Surrogate-model predictions

Crystal	Theory	Interface separation energy [J/m2]
cubic Laves phase YPt₂(110) deposited on L12 NbRh₃(110)	surrogate r2SCAN+rVV10	4.6
hexagonal TiB₂(0001) deposited on cubic CoSi(111)	surrogate r2SCAN+rVV10	5.4